Surrogate-model predictions for known or invented materials

Calculations on the interface between Mg(0001) and Ti-terminated Ti2SC(0001) (211 MAX type) with ML-r2SCAN+rVV10 (remark: this method failed a lab check) yield an ideal work of separation of 2.63 J m⁻².
Calculations on LiAg2Br2Cl (P3m1) with ML-r2SCAN+rVV10 yield an enthalpy of formation of -0.90 eV per atom.